ML-r2SCAN predicts that amorphous As42Se34Te15S9 (remark: a learned potential made the glass) has a total dielectric constant (electronic + ionic) of 13.9. ML-r2SCAN+rVV10 predicts that the (013) surface plane of Cr2TeSe2 (space group Fddd) has a surface energy of 0.69 J/m^2. ML-r2SCAN+rVV10 predicts that the (105) surface plane of Cs6Po2Se (space group Immm) has a surface energy of 0.23 J/m^2. ML-r2SCAN predicts that the (01-12) surface of Ti16Al9Si37 (space group R3) has a surface energy of 1.68 J/m^2. ML-r2SCAN predicts that Sr6MgZn2As4P2 (space group Cmc21) has a conduction-band effective mass of 0.29 m_e. ML-r2SCAN+rVV10 with HSE06 band edges gives P4mm BaTiO3(100) on P63/mmc MoTe2(0001) a valence band offset Ev(BaTiO3) − Ev(MoTe2) of -1.71 eV. ML-r2SCAN gives the Si–Ca exchange defect in CaAl2SiO6 (space group C2/c) (charge: 0) a site-exchange energy for two neighboring atoms of 5.12 eV. ML-r2SCAN with HSE06 band edges predicts that C on the O site in Zn12TiSi5O24 (space group P1) (remark: further charges may be stable) has a trap level Et − Ev (+/0) of 2.33 eV. ML-PBEsol predicts that RhPdP (space group P4/nmm) has a predicted band-gap energy of 0.00 eV. ML-r2SCAN+rVV10 gives Ba2CeCdS5 (space group Cmc21) (at 300 K) an isotopically pure lattice thermal conductivity of 1.81 W m-1 K-1. ML-r2SCAN with HSE06 band edges gives Cl on the O site in B3GaO6 (space group R-3) (in the growth that favours it most) (remark: further charges may be stable) a formation energy for EF in the middle of the band gap of 2.48 eV. ML-r2SCAN predicts that β-Ga2O3(001) contacted by Ca5Ag3 has a specific interfacial energy of -3.56 J/m^2.